# Output of a DFT surrogate for materials that may not exist

With ML-HSE06 hybrid DFT, we obtain for a vanadium-on-Mg substitution in MgGeO₃ (space group No. 63) (remark: further charges may be stable) an ε(0/+) − Ev of 3.4 eV.
With an ML model of the study of adsorption in HSE06 (starting from r2SCAN's structures), we obtain for Ti₂₃CoGe₆Sb₅(131) surface (space group No. 12) a HSE06 adsorption energy of H of -1.4 eV.
With ML-r2SCAN+rVV10, we obtain for glassy Lu₁₅Sb₂₈Te₅₇ (remark: a learned potential made the glass) a ρ of 6.3 g cm⁻³.
With ML-r2SCAN+rVV10, we obtain for the cubic PrHg (100)/tetragonal Cu₂ZnGeTe₄ (001) interface (remark: this method failed a lab check) an ideal work of separation of 2.7 J m⁻².
Calculations on Ca2Mn5Cu5Si4 (space group P-31m) with ML-r2SCAN meta-GGA yield a bulk modulus B0 of 87 GPa.
Calculations on a dilute Sb solute in Al (space group Im-3m) with ML-r2SCAN meta-GGA yield a solution enthalpy referenced to the pure solute element of 1.4 eV.
With ML-r2SCAN meta-GGA, we obtain for Bi₄O₃(BO₃)₂ (space group No. 14) a conduction-band effective mass of 1.0 m0.
With ML-HSE06 hybrid DFT, we obtain for a Mg vacancy in chalcopyrite MgGeAs₂ (remark: further charges may be stable) an acceptor ionization energy (−/0) of 0.3 eV.